# Estimates from a network trained on simulations (not simulated directly)

[ML-DFT-r2SCAN] orthorhombic KYMnWO6 (Aea2): vibrational free energy (50 K) = 60.2 meV/atom
[ML-DFT-r2SCAN] Ag2BeSiS4 (Pmn21): reflectance below the gap = 0.169